# A fitted model's guesses for real and hypothetical materials (not first-principles results)

Calculations on melt-quenched amorphous Al₀.₄₅Hf₀.₃₆Y₀.₁₉O₁.₀₆₁N₀.₄₁₃ with ML-r²SCAN+rVV10 (remark: a learned potential made the glass) yield a mass density (ρ) of 6.27 g/cm³.
With ML-r²SCAN with HSE06's shift, we obtain for melt-quenched amorphous (Ta₂O₅)₀.₈₆(Y₂O₃)₀.₁₄ (remark: a learned potential made the glass; this method failed a lab check) an estimated E_g (Tauc) of 4.71 eV.
With ML-DFT (r2SCAN), we obtain for triclinic Cr₆Ga₅Ta₁₀V₃ (space group P1̄) a ΔE_f of -0.10 eV atom⁻¹.
With ML-hybrid DFT (HSE06), we obtain for monoclinic BaO₈PdS₂ (space group C2/m) a high-frequency dielectric constant of 2.69.